1. amorphous Hf65Al23Sr12 oxide: ML-r2SCAN+rVV10 (remark: a learned potential made the glass) volumetric mass density 7.64 g/cm^3